Compound & Symmetry & Case & Method & Remark & Result \\
\hline
BaO-ended BaSnO$_{3}$(001)/AgMg(110) interface & - & - & ML-r²SCAN+rVV10 & this method failed a lab check & work of separation 0.71 J/m² \\
ThBaN$_{4}$ & C2, no. 5 & - & ML-r²SCAN, from the Fermi surface & - & average Drude plasma frequency 3.64 eV \\
R-3m Sb2Te3(0001) on P43212 Cu2S(101), fit 2 & - & - & ML-r²SCAN+rVV10 & this method failed a lab check & work of separation 0.46 J/m² \\
amorphous iron-iridium-zirconium (62 at.% Fe, 29 at.% Ir and 9 at.% Zr) & - & - & ML-r2SCAN & a learned potential made the glass; the modulus is about 15% above a fully relaxed glass's & E 141 GPa \\
PuAuRbS$_{3}$ & Cmcm, no. 63 & migration of the Rb vacancy, ion charge: 2, path: the easiest & ML-HSE06 on a learned potential's paths & - & E$_{m}$ 0.92 eV \\
Fm$\bar{3}$m NaBr(110)/P6$_{3}$/mmc Li$_{3}$P(10$\bar{1}$1) interface, coincidence cell 2 & - & - & ML-r²SCAN+rVV10 with HSE06 band edges & - & valence-band offset (NaBr minus Li$_{3}$P) -3.35 eV \\
Th3TaNb2Ge3Pt9 & P63mc & - & ML-r2SCAN & - & incompressibility 185 GPa \\
lithium telluride & Fm$\bar{3}$m, no. 225 & - & ML-HSE06 & - & optical permittivity ε$_{opt}$ 4.62 \\